Estimates, from a fitted model

# ML-estimated energy gap [electron volts]; ML-estimated thermal conductivity [W/(m K)]; ML-estimated Young's modulus [GPa]; ML-estimated enthalpy of formation from the elements [eV atom⁻¹]
BiAs2O6: 3.50, 2.35, 113, -1.41
Ca5Ti4O13 (I4/mmm, #139): 3.41, 3.40, 234, -3.43
Ba0.94Eu0.06Sn2O5: 3.62, 3.15, 153, -2.34
NaScSe0.1Te1.9: 1.36, 1.46, 52, -1.37
Ag0.75Na0.25CeGa4Se8: 1.90, 0.82, 51, -0.97
Mo0.3Hf1.7Se4: 0.67, 3.21, 57, -1.29
Cs2Ag2SnS4: 2.79, 0.488, 27.4, -0.83
Eu2MnO4: 2.41, 4.04, 137, -3.01